Learned estimates of DFT results for materials that may not exist (not calculations).

- ScSbS4 (space group P-1, triclinic): ML-r2SCAN+rVV10 effective mass of holes 1.29 m₀
- KYTi2O6 (space group C2/c): ML-DFT (r2SCAN) r2SCAN electronic dielectric constant 3.51
- ZrAg2Si2(001) surface (space group I4/mmm, tetragonal): ML-DFT (r2SCAN) r²SCAN adsorption energy of OH -0.09 eV
- K2Sn2Se3 (space group Pmmn, orthorhombic): ML-DFT (r2SCAN) modulus of rigidity (G) 7.6 GPa